Machine-learning estimates, not calculations

cubic ZrW2(111)/cubic Nb(111) stack by ML-r2SCAN+rVV10 → W_sep 5.55 J/m^2